These calculated values have been blurred a little, so none is exact

| formula | space group | case | theory | remark | binding energy associated with S_O(0) + W_Hf(+2) → S_O–W_Hf(+2) [eV] |
|---|---|---|---|---|---|
| monoclinic HfO2 | P21/c | 1NN complex of W on the Hf sublattice with substitutional S on the O site | approximate HSE06 | a level of S_O–W_Hf may be missing | 0.24 |